formula	symmetry	system	functional	remark	result
amorphous Zn88In8W4 oxide	-	-	ML-r2SCAN+rVV10	a learned potential made the glass	per-atom formation energy -1.6 eV atom⁻¹
Cu2HgSiS4	Pmn2_1	aluminum dopant on a silicon site, growth conditions most conducive to defect formation	ML-r2SCAN with HSE06 band edges	further charges may be stable	E_form (E_F at midgap) 0.3 eV
Sr3AuSn3Bi2 (10-11)	P-62m	-	ML-r2SCAN+rVV10	-	surface formation energy 0.6 J/m²
ZnThO3	Pnma	-	ML-DFT-HSE06	-	ΔH_f -2.9 eV atom⁻¹